Estimated by a model fitted to DFT

Crystal, Method, Remark, Work of separation [J/m²]
cubic Ti3AlN(110) on a tetragonal MnPd(001) substrate, estimated r2SCAN+rVV10, -, 4
C2/m BaBiO3(10-1) on R-3m KNdS2(10-14), estimated r2SCAN+rVV10, -, 1.12
Pm-3m SrMg(110) on P63/mmc Mg(0001), estimated r2SCAN+rVV10, -, 1.18
orthorhombic GeS(001) on a cubic SrF2(111) substrate, estimated r2SCAN+rVV10, -, 0.2
Pd(111) on a N-terminated Ta2N(0001) substrate, estimated r2SCAN+rVV10, "this method has passed no lab check, and failed one on pairs that react", 2.51
hexagonal AlB2(0001) on a tetragonal Co2B(101) substrate, estimated r2SCAN+rVV10, -, 4.37
Fm-3m Au(110) on P63/mcm Hf5Ge3(10-11), estimated r2SCAN+rVV10, -, 3.63
cubic Cu(111) on a rhombohedral KSmS2(10-11) substrate, estimated r2SCAN+rVV10, this method failed a lab check: work of separation, 0.76